Crystal; Space group; Theory; Plasma frequency along the direction where it is highest [eV]
Pd4Pt2P; C2/m; ML-r2SCAN; 4.55
FrTlZn; P-1, No. 2; ML-r2SCAN+rVV10; 3.00
ordered Ba0.5Sr0.5Mg8Ni4; I4/mmm, No. 139; ML-r2SCAN; 3.69
Al9Mn2Sr; R-3, No. 148; ML-r2SCAN; 2.74